ML estimates for real and hypothetical materials

Crystal	Space group	System	Theory	Remark	Charge-state transition level (+/0) referenced to the VBM [eV]
monoclinic LaCuSe2	#14	Al incorporated on the Cu sublattice (Al_Cu)	ML-r2SCAN with HSE06 band edges	further charges may be stable	1.42
trigonal HgIn4P4Se	#164	Li incorporated on the Hg sublattice (Li_Hg)	ML-HSE06 hybrid DFT	further charges may be stable	0.01
YBi2O4F	P4/mmm	Bi vacancy	ML-HSE06 hybrid DFT	further charges may be stable	0.92
orthorhombic MgSeO4 (magnesium selenate)	#63	Br incorporated on the O sublattice (Br_O)	ML-HSE06 hybrid DFT	further charges may be stable	2.92
monoclinic InPbO3F6	#5	O self-interstitial (O_i)	ML-DD-RSH-CAM	further charges may be stable	2.97
orthorhombic Rb2AgNbS4	#70	Mo incorporated on the Nb sublattice (Mo_Nb)	ML-r2SCAN+rVV10 with HSE06 band edges	further charges may be stable	1.55
orthorhombic KTiF5	#64	Sr incorporated on the K sublattice (Sr_K)	ML-r2SCAN with HSE06 band edges	further charges may be stable	5.14
monoclinic Sr2GaGeP	#11	Si incorporated on the Ga sublattice (Si_Ga)	ML-HSE06 hybrid DFT	further charges may be stable	0.39
orthorhombic Mg3Be9Hg4Te16	#61	Te antisite on the Hg site (Te_Hg)	ML-HSE06 hybrid DFT	further charges may be stable	0.40
sillenite-type bismuth silicon oxide	-	As incorporated on the Si sublattice (As_Si)	ML-r2SCAN with HSE06 band edges	further charges may be stable	3.42
LaBiPdS5	P21/c	interstitial S	ML-HSE06 hybrid DFT	further charges may be stable	0.51
tetragonal MgCdGe2As4	#82	Al incorporated on the Mg sublattice (Al_Mg)	ML-HSE06 hybrid DFT	further charges may be stable	1.09
γ-tantalum oxynitride	-	H incorporated on the O sublattice (H_O)	ML-HSE06 hybrid DFT	further charges may be stable	3.31
tetragonal Al4C2SeS	#82	C monovacancy (V_C)	ML-HSE06 hybrid DFT	further charges may be stable	1.64
K2Ca2CrH6	Pnma	H vacancy	ML-DD-RSH-CAM	further charges may be stable	2.35
triclinic Rb2H7P3O9	#2	H antisite on the Rb site (H_Rb)	ML-r2SCAN with HSE06 band edges	further charges may be stable	2.35